Surrogate-model predictions

Within ML-estimated r2SCAN+rVV10, P63/mcm Hf5Si3(0001) on P42/mnm MgF2(100) (remark: this method failed a lab check: work of separation) is found to have a work of separation of 0.8 J/m².
tetragonal Ga$_2$AsP(100) [zincblende (110)] on an orthorhombic PrScO$_3$(100) substrate was studied in ML-estimated r2SCAN+rVV10, where its work of separation equals 1.4 J/m².
orthorhombic FeAs$_2$(010) on a monoclinic Ag$_2$ZnSiO$_4$(010) substrate was studied in ML-estimated r2SCAN+rVV10, where its work of separation equals 1.1 J/m².
F-43m NiMnSb(110) on Cc Cu2GeS3(010) was studied in ML-estimated r2SCAN+rVV10 (remark: this method failed a lab check: work of separation), where its work of separation equals 1.4 J/m².
P63/mmc NiSb(10-10) on P2/c Lu2WO6(001) was studied in ML-estimated r2SCAN+rVV10 (remark: this method failed a lab check: work of separation), where its work of separation equals 0.9 J/m².
Within ML-estimated r2SCAN+rVV10, rhombohedral PdCoO$_2$(0001) on a trigonal HfTe$_2$(0001) substrate is found to have a work of separation of 2.1 J/m².
hexagonal TaGe$_2$(0001) on a hexagonal Sm(0001) substrate was studied in ML-estimated r2SCAN+rVV10, where its work of separation equals 3 J/m².
Within ML-estimated r2SCAN+rVV10, the fluorite-type CeO$_2$(110)/V(110) interface (remark: this method failed a lab check: a work of adhesion's change between two substrates) is found to have a work of separation of 3.3 J/m².
cubic ZrC(100) on a cubic NbRh$_3$(100) substrate was studied in ML-estimated r2SCAN+rVV10, where its work of separation equals 3.5 J/m².
P4/mbm Hf3Si2(100) on Fm-3m LaH2(111) was studied in ML-estimated r2SCAN+rVV10, where its work of separation equals 1.8 J/m².
cubic V$_3$Sb(100) on a cubic ZrN(100) substrate was studied in ML-estimated r2SCAN+rVV10, where its work of separation equals 2.9 J/m².
hexagonal WSe$_2$(0001) on a tetragonal OsAl$_2$(101) substrate was studied in ML-estimated r2SCAN+rVV10, where its work of separation equals 0.6 J/m².
Within ML-estimated r2SCAN+rVV10, hexagonal Ru(0001) on a tetragonal ZrSiS(001) substrate is found to have a work of separation of 2.2 J/m².
rhombohedral BaNiF$_6$(11$\bar{2}$0) on a SiO$_2$(101) [I$\bar{4}$2d] substrate was studied in ML-estimated r2SCAN+rVV10, where its work of separation equals 1.3 J/m².
P6/mmm TaB2(10-12) on R-3m Ca2PI(10-14) was studied in ML-estimated r2SCAN+rVV10 (remark: this method failed a lab check: work of separation), where its work of separation equals 1.6 J/m².
orthorhombic Ga(111) on a rhombohedral RbLuS$_2$(10$\bar{1}$4) substrate was studied in ML-estimated r2SCAN+rVV10 (remark: this method failed a lab check: work of separation), where its work of separation equals 0.6 J/m².
cubic IrAs$_3$(110) on a tetragonal Ba$_2$CaWO$_6$(112) substrate was studied in ML-estimated r2SCAN+rVV10, where its work of separation equals 1.2 J/m².
R-3c LaCuO3(10-14) on Fm-3m KCl(110) was studied in ML-estimated r2SCAN+rVV10 (remark: this method failed a lab check: work of separation), where its work of separation equals 0.4 J/m².
Within ML-estimated r2SCAN+rVV10, Pm-3m MgPd(111) on F-43m GaN(110) (remark: this method failed a lab check: work of separation) is found to have a work of separation of 1.9 J/m².
Within ML-estimated r2SCAN+rVV10, hexagonal Ti$_2$AlN(10$\bar{1}$0) on a hexagonal ZrTe(11$\bar{2}$0) substrate is found to have a work of separation of 1.3 J/m².
Within ML-estimated r2SCAN+rVV10, cubic LuNiSb(110) on a cubic ZnTe(110) substrate is found to have a work of separation of 1.7 J/m².
Within ML-estimated r2SCAN+rVV10, monoclinic Nb$_2$Se(001) on a tetragonal CuInSe$_2$(110) substrate (remark: this method failed a lab check: work of separation) is found to have a work of separation of 0.7 J/m².
Within ML-estimated r2SCAN+rVV10, R-3m Y2C(10-14) on Pm-3m NiAl(110) is found to have a work of separation of 2.2 J/m².
Pm-3m TbMg(110) on P63/mcm Ti5Si3(10-11) was studied in ML-estimated r2SCAN+rVV10, where its work of separation equals 2.3 J/m².